Task: estimate the ML-r2SCAN result for Sr in Ag at 450 K.
Answer: free energy change per solute atom on segregation from the bulk to grain boundaries -0.97 eV

Task: estimate the ML-r2SCAN result for the Ti impurity in HCP Co at T = 550 K.
Answer: free energy change per solute atom on segregation from the bulk to grain boundaries -0.32 eV

Task: estimate the ML-r2SCAN result for Al alloyed with W (T = 800 K).
Answer: free energy change per solute atom on segregation from the bulk to grain boundaries -0.35 eV

Q: What does ML-r2SCAN give for Pt alloyed with I (T = 500 K)?
A: The free energy change per solute atom on segregation from the bulk to grain boundaries is -1.06 eV.

Task: estimate the ML-r2SCAN result for P in Ru at 500 K.
Answer: free energy change per solute atom on segregation from the bulk to grain boundaries -1.42 eV

Q: What does ML-r2SCAN give for Al alloyed with B (T = 550 K)?
A: The free energy change per solute atom on segregation from the bulk to grain boundaries is -0.82 eV.

Task: estimate the ML-r2SCAN result for Pd in Rh at 900 K.
Answer: free energy change per solute atom on segregation from the bulk to grain boundaries -0.24 eV

Q: What does ML-r2SCAN give for Pd alloyed with Cl (T = 600 K)?
A: The free energy change per solute atom on segregation from the bulk to grain boundaries is -0.86 eV.

Task: estimate the ML-r2SCAN result for Mn in Ni at 400 K.
Answer: free energy change per solute atom on segregation from the bulk to grain boundaries -0.23 eV

Task: estimate the ML-r2SCAN result for Br in Ti at 400 K.
Answer: free energy change per solute atom on segregation from the bulk to grain boundaries -0.58 eV

Q: What does ML-r2SCAN give for Pt alloyed with Ba (T = 550 K)?
A: The free energy change per solute atom on segregation from the bulk to grain boundaries is -1.98 eV.

Task: estimate the ML-r2SCAN result for W alloyed with O (T = 400 K).
Answer: free energy change per solute atom on segregation from the bulk to grain boundaries -3.13 eV

Q: What does ML-r2SCAN give for Cu alloyed with Re (T = 700 K)?
A: The free energy change per solute atom on segregation from the bulk to grain boundaries is -0.26 eV.

Task: estimate the ML-r2SCAN result for Al alloyed with Ga (T = 800 K).
Answer: free energy change per solute atom on segregation from the bulk to grain boundaries -0.24 eV

Task: estimate the ML-r2SCAN result for the Zn impurity in HCP Co at T = 450 K.
Answer: free energy change per solute atom on segregation from the bulk to grain boundaries -0.13 eV

Q: What does ML-r2SCAN give for Cl in Pd at 450 K?
A: The free energy change per solute atom on segregation from the bulk to grain boundaries is -0.90 eV.

Task: estimate the ML-r2SCAN result for Rh alloyed with Hf (T = 600 K).
Answer: free energy change per solute atom on segregation from the bulk to grain boundaries -0.35 eV

Q: What does ML-r2SCAN give for K in Ni at 500 K?
A: The free energy change per solute atom on segregation from the bulk to grain boundaries is -2.02 eV.

Task: estimate the ML-r2SCAN result for Ru alloyed with Zn (T = 500 K).
Answer: free energy change per solute atom on segregation from the bulk to grain boundaries -0.47 eV

Q: What does ML-r2SCAN give for the N impurity in HCP Co at T = 750 K?
A: The free energy change per solute atom on segregation from the bulk to grain boundaries is -0.50 eV.

Task: estimate the ML-r2SCAN result for Br in Rh at 400 K.
Answer: free energy change per solute atom on segregation from the bulk to grain boundaries -1.46 eV

Task: estimate the ML-r2SCAN result for Pt alloyed with Tl (T = 500 K).
Answer: free energy change per solute atom on segregation from the bulk to grain boundaries -0.47 eV

Task: estimate the ML-r2SCAN result for V in Pt at 750 K.
Answer: free energy change per solute atom on segregation from the bulk to grain boundaries 0.01 eV

Task: estimate the ML-r2SCAN result for Pt alloyed with K (T = 400 K).
Answer: free energy change per solute atom on segregation from the bulk to grain boundaries -1.37 eV